Output of a DFT surrogate for materials that may not exist:

Calculations on tetragonal Cu2CdSnTe4(001) on top of tetragonal InPS4(100) with ML-r²SCAN+rVV10 (remark: this method failed a lab check) yield an interfacial work of separation of 0.24 J/m^2.

With ML-r2SCAN meta-GGA, we obtain for the (100) face of Be3Pd2Rh (P4/mmm) a work function φ of 4.29 eV.

With ML-r²SCAN+rVV10, we obtain for Si5S6 (C2/m) a bulk elastic modulus of 22.8 GPa.

Calculations on IrSrBa2O6 (Fm-3m) with ML-r2SCAN meta-GGA yield a hole effective mass of 2.62 m_e.

With ML-r²SCAN+rVV10, we obtain for cubic ErAuSn(110) on top of cubic KBr(110), lattice match 2 (remark: this method failed a lab check) an interfacial work of separation of 0.64 J/m^2.

Calculations on the Be impurity in Ni at T = 900 K with ML-r2SCAN meta-GGA yield an intergranular segregation free energy of -0.37 eV.

With ML-r2SCAN meta-GGA, we obtain for glassy Fe59Si28C13 (at.%) (remark: a learned potential made the glass) a formation energy E_f of 0.08 eV/atom.

Calculations on C15H10ClNOSe2 (P-1) with ML-HSE06 hybrid DFT yield an estimated band gap of 2.65 eV.

Calculations on glassy Ta0.56Si0.33Y0.11O1.21N0.68 with an ML model of a learned potential yield a density of 6.06 g/cm3.

With ML-r²SCAN+rVV10, we obtain for Ca-terminated orthorhombic perovskite-type CaZrO3(010) covered by Mg(0001) (remark: this method failed a lab check) an interfacial work of separation of 0.81 J/m^2.

With ML-HSE06 hybrid DFT, we obtain for Pt5NiCu12O18 (P-1) an estimated band gap of 1.85 eV.

With ML-r2SCAN meta-GGA, we obtain for the 4H-SiC(000-1)–Ta2B interface an interfacial energy of 2.54 J/m^2.

With an ML model of a learned potential, we obtain for glassy Sn16As24Te39Se5S16 (at.%) a density of 5.12 g/cm3.

Calculations on Y2Pt3S6 (Cmc21) with ML-r²SCAN+rVV10 (remark: without LO-TO splitting) yield a highest phonon wavenumber at q = 0 (without LO–TO splitting) of 421 1/cm.

With ML-r²SCAN+rVV10 with HSE06 band edges, we obtain for Sn on Zn's site in Zn5TeS4 (I-4m2) (remark: further charges may be stable) an acceptor level (0/-1) above Ev of 1.96 eV.

With ML-r²SCAN+rVV10 with HSE06 band edges, we obtain for lithiophosphate-type Li3PO4(110) covered by Sr(111) an n-type Schottky barrier of 2.56 eV.

Calculations on Cmcm BaPdS2(010) on Cmce KO(111) with ML-r²SCAN+rVV10 with HSE06 band edges yield a valence-band offset (film minus the substrate) of 0.35 eV.

Calculations on Ba2PdP2O8 (C2/m) with ML-r2SCAN meta-GGA yield a shear modulus of elasticity of 24.0 GPa.

With ML-RPBE, we obtain for the (100) face of W2SmNaO8 (I-4) a DFT-RPBE adsorption energy E_ads of N of 2.59 eV.

Calculations on Lu3Sc5Au8 (Pm-3m) with ML-r2SCAN meta-GGA yield an estimated band gap of 0.00 eV.

Calculations on AlAgSr (P63/mmc) with ML-r2SCAN meta-GGA yield a shear modulus of elasticity of 18.1 GPa.

With ML-r2SCAN meta-GGA, we obtain for a film of Pt3Au on amorphous HfO2 (remark: a learned potential made the glass; this method failed a lab check) an effective gate work function φm,eff of 5.08 eV.

Calculations on Tl3CsSb16F52 (P1) with ML-HSE06 hybrid DFT yield an electronic dielectric constant of 2.67.

Calculations on the interface of β-AlGaO3 with β-Al0.5In0.25Ga1.25O3 grown on β-Al1.25Ga0.75O3(010) with an ML model of a dielectric-dependent hybrid with spin–orbit coupling (remark: this method failed a lab check) yield a conduction-band offset (second layer minus the first layer) of -0.99 eV.

Calculations on AuCaF4 (I4/mcm) with ML-HSE06 hybrid DFT yield an estimated band gap of 3.03 eV.

With ML-r²SCAN with HSE06 band edges, we obtain for the S_i defect in ZnCa2S3 (P-3m1) (at the defect's most favorable μ limit) (remark: further charges may be stable) a formation energy with the Fermi level at midgap of 1.45 eV.

With ML-r²SCAN+U, we obtain for Co2CrTi3P6O24 (R3) an estimated band gap of 0.52 eV.

With ML-r²SCAN with hybrid band edges, we obtain for amorphous Sn0.9Ge0.1O2 on Si (remark: a learned potential made the glass; this method failed a lab check) a conduction-band offset (insulator minus the semiconductor) of -1.37 eV.

With ML-r²SCAN+rVV10, we obtain for K3WOS3Cl (Pca21) a formation energy of -1.62 eV/atom.

Calculations on the Si_B defect in c-BN with ML-r2SCAN meta-GGA (remark: further charges may be stable) yield a donor level (+1/0) above Ev of 5.37 eV.

With ML-r2SCAN meta-GGA, we obtain for the (001) surface of Ca4Sn3O10 (Pbca) an E_vac − E_VBM of 4.95 eV.

Calculations on the (001) face of Co2BaSi2 (I4/mmm) with ML-r2SCAN meta-GGA yield a work function φ of 1.36 eV.